Throughout this document, values are a machine-learned model's estimates of what the named functional would produce, not calculations or measurements. Some random noise has been added.

We report the surrogate HSE06 complex binding energy for neutral defects (positive = bound) for the Fe–O complex (Fe<sub>B</sub>–O<sub>i</sub>) in cubic boron arsenide as 1.1 eV.
Surrogate HSE06 pair binding energy (neutral defects, positive means attraction) for the iron–nitrogen complex (Fe_i–N_O) in bromellite (BeO): 6.5 eV.
Property: binding energy E_b (neutral defects, energy cost of separating the pair); system: the (Ru_Al–Ru_i) defect complex in rhombohedral lanthanum aluminum oxide (R-3c, #167); surrogate HSE06 value: about 1.1 eV.
In the case of Te on C's site next to Te on C's site in 4H-SiC (P63mc), the association energy for neutral pair from neutral constituents (isolated defects minus complex) from surrogate HSE06 is about -0.2 eV.
Our surrogate HSE06 estimate of the E_bind (neutral defects, isolated defects minus complex) for Mg on In's site next to Si on P's site in zinc-blende InP (F-43m) is about 0.11 eV.
Within surrogate HSE06, the neutral-pair binding energy for scandium occupying one Mo site in the first coordination shell of chlorine substituting for Se in 1L-MoSe2 comes to about 2.4 eV.
